Estimates from a network trained on simulations for possibly hypothetical materials (not first-principles results):

With ML-r2SCAN meta-GGA, we obtain for Se as a dilute alloying solute in Ru (P6_3/mmc) a dissolution energy from the elemental solute of 1.92 eV.
With ML-r2SCAN meta-GGA, we obtain for Pt as a dilute alloying solute in Sc (P6_3/mmc) a dissolution energy from the elemental solute of -2.04 eV.
With ML-r2SCAN meta-GGA, we obtain for Sc as a dilute alloying solute in Pt a dissolution energy from the elemental solute of -4.37 eV.
With ML-r2SCAN meta-GGA, we obtain for Sn as a dilute alloying solute in Zr (P6/mmm) a dissolution energy from the elemental solute of -1.23 eV.
With ML-r2SCAN meta-GGA, we obtain for Co as a dilute alloying solute in Cr (Im-3m) a dissolution energy from the elemental solute of 0.55 eV.
With ML-r2SCAN meta-GGA, we obtain for Hf as a dilute alloying solute in Ca (Im-3m) a dissolution energy from the elemental solute of 1.29 eV.
Calculations on Co as a dilute alloying solute in In (R-3m) with ML-r²SCAN+rVV10 yield a dissolution energy from the elemental solute of 1.66 eV.
Calculations on a dilute Se solute in Nb (Im-3m) with ML-r2SCAN meta-GGA yield a dissolution energy from the elemental solute of -0.81 eV.
Calculations on a dilute Sc solute in Ag (P63/mmc) with ML-r2SCAN meta-GGA yield a dissolution energy from the elemental solute of -0.44 eV.
Calculations on Co as a dilute alloying solute in arsenolamprite (As) with ML-r²SCAN+rVV10 yield a dissolution energy from the elemental solute of 0.94 eV.
With ML-r2SCAN meta-GGA, we obtain for Cu as a dilute alloying solute in Os (Pm-3n) a dissolution energy from the elemental solute of 1.15 eV.
Calculations on Cu as a dilute alloying solute in Sb (R-3m) with ML-r²SCAN+rVV10 yield a dissolution energy from the elemental solute of 1.14 eV.